To the reader: each result here is what a machine-learned model estimates the named functional would give, not a calculation or measurement. Some random noise has been added.

If you need the interface segregation energy for substitutional magnesium sitting between the In film and the Ge(110) surface (remark: an idealized interface), ML-predicted r2SCAN gives -0.49 eV.
Within ML-predicted HSE06, the sequential binding energy (energy with which the preformed neutral cluster holds one further neutral interstitial) for the complex formed when a single hafnium interstitial joins a vacancy decorated with three Al on adjacent substitutional sites in diamond cubic Si (Fd-3m) comes to 1.8 eV.
Method: ML-predicted HSE06; property: trap binding energy (last interstitial only, all species neutral, positive if trapped); structure: a cluster of four B substituted next to a vacancy in diamond-cubic germanium (Fd-3m) with a single fluorine interstitial attached; value: about 3.32 eV.
If you need the work of separation for Ru(0001)/PdCoO<sub>2</sub>(01-12) with magnesium at an areal density of 4.4 nm^-2 between film and substrate (remark: this method has passed no lab check, and failed one on pairs that react), ML-predicted r2SCAN+rVV10 gives about 2.07 J m⁻².
ML-predicted r2SCAN interface segregation energy (lowest-energy interface site minus semiconductor bulk site) for an interface between ErSi and Ge(100) containing selenium occupying one Ge site (remark: an idealized interface): -2.7 eV.
The ML-predicted r2SCAN segregation energy (final minus initial energy as the dopant leaves the semiconductor interior for the best interface site) for an extra sodium atom between lattice sites at the interface of SiGe(100) with an overlayer of ErGa<sub>2</sub> (relaxed from COD 1525485) (remark: an idealized interface) is -0.5 eV.
The ML-predicted HSE06 prediction for the pair binding energy for neutral defects (energy released on pairing) of Ca on Sc's site next to N on O's site in cubic Sc2O3 (Ia-3) is 0.0 eV.
Using ML-predicted HSE06, we find that the binding energy E_b for neutral defects (positive = bound) for Br on Ge's site next to Mg on Ge's site in diamond-cubic Ge (Fd-3m) is 2.70 eV.
If you need the solute segregation energy (energy with the dopant at its preferred interface site less that with it in the semiconductor) for the aluminum interstitial where ZrIr<sub>2</sub> meets SiGe(100) (remark: an idealized interface), ML-predicted r2SCAN gives -3.8 eV.
With the ML-predicted HSE06 functional, the complex binding energy (neutral defects, energy cost of separating the pair) for a defect pair of substitutional Cu and interstitial Cr in diamond-cubic germanium works out to about 2.0 eV.
